Machine-learning estimates, not calculations

Calculations on P6222 NbGe2(10-10) on I41md NbP(103) with ML-estimated r2SCAN+rVV10 yield a work per unit area to separate the interface into two free surfaces of 2.56 J m-2.

Calculations on cubic ZrRu(111) grown on hexagonal PdTe(10$\bar{1}$0) with ML-estimated r2SCAN+rVV10 yield a work per unit area to separate the interface into two free surfaces of 2.98 J m-2.

Calculations on I4/mmm MoSi2(101) on Fd-3m MgCu2(111) with ML-estimated r2SCAN+rVV10 yield a work per unit area to separate the interface into two free surfaces of 3.37 J m-2.

Calculations on rhombohedral Ni$_3$S$_2$(10$\bar{1}$1) grown on monoclinic ZnAs$_2$(100) with ML-estimated r2SCAN+rVV10 (remark: this method failed a lab check: work of separation) yield a work per unit area to separate the interface into two free surfaces of 0.98 J m-2.

With ML-estimated r2SCAN+rVV10, we obtain for P6/mmm ZrB2(0001) on Pm-3m ScPd3(100) a work per unit area to separate the interface into two free surfaces of 4.82 J m-2.

With ML-estimated r2SCAN+rVV10, we obtain for I41/amd Sn(101) on Pmc21 ScAlN2(010) [wurtzite (10-10)] (remark: this method failed a lab check: work of separation) a work per unit area to separate the interface into two free surfaces of 1.65 J m-2.

With ML-estimated r2SCAN+rVV10, we obtain for orthorhombic K$_2$PtS$_2$(011) grown on tetragonal AlGaAs$_2$(100) [zincblende (110)] a work per unit area to separate the interface into two free surfaces of 0.3 J m-2.

Calculations on fcc Al(111) grown on orthorhombic OsP$_2$(001) with ML-estimated r2SCAN+rVV10 (remark: this method failed a lab check: work of separation) yield a work per unit area to separate the interface into two free surfaces of 2.9 J m-2.

Calculations on TaN(11$\bar{2}$0) [P$\bar{6}$2m] grown on tetragonal SrGa$_4$(112) with ML-estimated r2SCAN+rVV10 yield a work per unit area to separate the interface into two free surfaces of 1.6 J m-2.

Calculations on Cmcm YSi(010) on I4/mmm WSi2(101) with ML-estimated r2SCAN+rVV10 yield a work per unit area to separate the interface into two free surfaces of 2.79 J m-2.

With ML-estimated r2SCAN+rVV10, we obtain for monoclinic CuAl(11$\bar{2}$) grown on β-KBiS$_2$(10$\bar{1}$4) (remark: this method failed a lab check: work of separation) a work per unit area to separate the interface into two free surfaces of 1.01 J m-2.

With ML-estimated r2SCAN+rVV10, we obtain for cubic CoSi(111) grown on cubic ScPt$_3$(111) a work per unit area to separate the interface into two free surfaces of 3.66 J m-2.

With ML-estimated r2SCAN+rVV10, we obtain for cubic YPt$_3$(111) grown on fcc Au(111) a work per unit area to separate the interface into two free surfaces of 3 J m-2.

Calculations on orthorhombic SrRuO$_3$(010) grown on half-Heusler LiZnP(110) with ML-estimated r2SCAN+rVV10 (remark: this method failed a lab check: work of separation) yield a work per unit area to separate the interface into two free surfaces of 1.71 J m-2.

Calculations on mullite-type Bi$_2$Al$_4$O$_9$(100) grown on cubic ZnGa$_2$O$_4$(110) with ML-estimated r2SCAN+rVV10 yield a work per unit area to separate the interface into two free surfaces of 1.24 J m-2.

With ML-estimated r2SCAN+rVV10, we obtain for MoSi2-type TaNi$_2$(112) grown on orthorhombic BiTi$_8$O$_7$(010) a work per unit area to separate the interface into two free surfaces of 2.78 J m-2.

Calculations on cubic HfW$_2$(100) grown on bcc Nb(100) with ML-estimated r2SCAN+rVV10 yield a work per unit area to separate the interface into two free surfaces of 5.23 J m-2.

With ML-estimated r2SCAN+rVV10, we obtain for D03 LaMg$_3$(100) grown on hexagonal PtSn(10$\bar{1}$0) a work per unit area to separate the interface into two free surfaces of 2.23 J m-2.

Calculations on tetragonal V$_3$B$_2$(100) grown on rhombohedral SrCN$_2$(01$\bar{1}$2) with ML-estimated r2SCAN+rVV10 (remark: this method failed a lab check: work of separation) yield a work per unit area to separate the interface into two free surfaces of 1.91 J m-2.

Calculations on tetragonal SnO(001) grown on orthorhombic SrV$_2$O$_6$(001) with ML-estimated r2SCAN+rVV10 yield a work per unit area to separate the interface into two free surfaces of 0.31 J m-2.

Calculations on Fm-3m HfN(100) on Pm-3n V3Si(110) with ML-estimated r2SCAN+rVV10 yield a work per unit area to separate the interface into two free surfaces of 3.5 J m-2.

With ML-estimated r2SCAN+rVV10, we obtain for Fm-3m PbS(111) on I4/mmm Ba2PbO4(001) a work per unit area to separate the interface into two free surfaces of 0.56 J m-2.

Calculations on bcc K(111) grown on tetragonal CuAl$_2$(211) with ML-estimated r2SCAN+rVV10 yield a work per unit area to separate the interface into two free surfaces of 1.01 J m-2.

Calculations on orthorhombic Hf$_3$AlN(001) grown on cubic LaTe(100) with ML-estimated r2SCAN+rVV10 yield a work per unit area to separate the interface into two free surfaces of 1.43 J m-2.

With ML-estimated r2SCAN+rVV10, we obtain for tetragonal NbP(001) grown on L21 Co$_2$MnAl(110) a work per unit area to separate the interface into two free surfaces of 4.2 J m-2.

Calculations on La(001) on WB(110) (α-MoB structure) with ML-estimated r2SCAN+rVV10 (remark: this method has passed no lab check, and failed one on pairs that react) yield a reversible work per unit area to separate the interface into two free surfaces of 2.91 J m-2.

Calculations on fcc Au(111) grown on orthorhombic Pd$_3$Te$_2$(010) with ML-estimated r2SCAN+rVV10 yield a work per unit area to separate the interface into two free surfaces of 1.81 J m-2.

With ML-estimated r2SCAN+rVV10, we obtain for fcc Co(111) grown on orthorhombic SrZnO$_2$(100) (remark: this method failed a lab check: work of separation) a work per unit area to separate the interface into two free surfaces of 1.57 J m-2.

Calculations on Pm-3m YMg(100) on P63/mmc Ti(0001) with ML-estimated r2SCAN+rVV10 yield a work per unit area to separate the interface into two free surfaces of 2.79 J m-2.

With ML-estimated r2SCAN+rVV10, we obtain for Fd-3m MgCu2(100) on I4/mcm W5Si3(100) a work per unit area to separate the interface into two free surfaces of 3.34 J m-2.

Calculations on fluorite-type NiSi$_2$(111) grown on L12 HfIr$_3$(100) with ML-estimated r2SCAN+rVV10 yield a work per unit area to separate the interface into two free surfaces of 4.83 J m-2.

With ML-estimated r2SCAN+rVV10, we obtain for cubic Fe(110) grown on orthorhombic CoGe$_2$(110) a work per unit area to separate the interface into two free surfaces of 3.7 J m-2.